Machine-learning estimates for real and hypothetical materials (not first-principles results):

According to ML-r2SCAN meta-GGA, crystalline thallium/alumina, interfacial oxygen 2 nm⁻² (remark: a learned potential made the glass) has a rigid work of separation of 1.5 J/m2.
According to ML-r2SCAN meta-GGA, Sn3Ir4Hg2 in C2/m has a Drude plasma frequency of 4.1 eV.
At the ML-r2SCAN meta-GGA level, OHf3C in Pm-3m, cubic shows an electrical resistivity at 300 K of 33 μΩ cm.
At the ML-r2SCAN meta-GGA level, CaRh2P2 in I4/mmm shows a bulk modulus B of 142 GPa.
At the ML-r2SCAN meta-GGA level, Au4YP2Se in P2/m, monoclinic shows a shear elastic modulus of 20 GPa.
At the ML-r2SCAN meta-GGA level, Sc2Rh3Ga2 in C2/m, monoclinic shows a formation enthalpy of -0.9 eV atom⁻¹.
At the ML-r2SCAN meta-GGA level, Y2Ge3N6 in C2/m, monoclinic shows a shear elastic modulus of 78 GPa.
According to ML-r2SCAN+rVV10, titanium disilicide (001) [Cmcm] deposited on body-centered tetragonal protactinium(110), lattice match 2 (remark: this method failed a lab check) has a work of separation W_sep of 3.3 J/m2.
At the ML-r2SCAN meta-GGA level, CoZnB2 in Amm2, orthorhombic shows a formation enthalpy of 0.0 eV atom⁻¹.
At the ML-HSE06 hybrid DFT level, amorphous silicon scandium yttrium oxide (Sc/(Si+Sc+Y) = 0.24, Y/(Si+Sc+Y) = 0.08) (remark: a learned potential made the glass) shows a predicted bandgap energy with band tails included of 5.7 eV.
According to ML-HSE06 hybrid DFT, the (105) face of SrMg2O3 in Immm, orthorhombic (from the bulk band edges) has an ionization energy of 5.4 eV.
According to ML-r2SCAN+rVV10, amorphous Te-Ge-Sn (33 at.% Ge and 11 at.% Sn, balance Te) (remark: a learned potential made the glass) has a density of 5.7 g/cc.
According to ML-r2SCAN+rVV10 with HSE06 band edges, H_{i} in LiHgPS4 in I-4, tetragonal (in the growth environment that most promotes this defect) (remark: further charges may be stable) has a defect formation enthalpy with the Fermi energy at midgap of 1.3 eV.
According to ML-HSE06 + SOC, the In0.4375Ga0.5625As0.625P0.375–gallium arsenide heterointerface (substrate: GaAs(001)) (remark: this method failed a lab check) has a conduction band offset Ec(second layer) − Ec(first layer) of 0.1 eV.
According to ML-r2SCAN meta-GGA, Li7V8AgS3O21 in P2, monoclinic has a hole mass of 10 m0.
At the ML-r2SCAN meta-GGA level, PuThTiSnO8 in C2, monoclinic shows a conduction-band effective mass of 17 m0.
At the ML-r2SCAN+rVV10 with HSE06 band edges level, La vacancy in La2Se3 in R-3c (remark: further charges may be stable) shows an E(0/-1) - E_VBM of 0.8 eV.
At the ML-r2SCAN meta-GGA level, largely disordered LuTi/alumina (remark: a learned potential made the glass) shows a rigid work of separation of 4.7 J/m2.
At the ML-r2SCAN+rVV10 level, tetragonal MnIr(112) deposited on anosovite-type tantalum(V) nitride (001) (remark: this method failed a lab check) shows a work of separation W_sep of 3.0 J/m2.
According to ML-r2SCAN with HSE06 band edges, Ag3Sn on diamond(111) (remark: this method failed a lab check) has an electron barrier height of 4.0 eV.
According to ML-r2SCAN+rVV10 with HSE06 band edges, tetragonal titanium diantimonide (101)/orthorhombic arsenic pentoxide (100) (remark: this method failed a lab check) has an electron barrier height of 0.0 eV.
According to ML-HSE06 hybrid DFT, the (100) face of InPSe2S2 in C2, monoclinic (from the bulk band edges) has an ionization energy of 6.8 eV.
At the ML-r2SCAN meta-GGA level, the (131) face of BaCa7Y12Tl2Au10 in Cmmm, orthorhombic shows a surface formation energy of 0.9 J/m2.
At the ML-HSE06 hybrid DFT level, C14H18Cl2N2O2Ti in Cc, monoclinic shows a predicted energy band gap of 3.8 eV.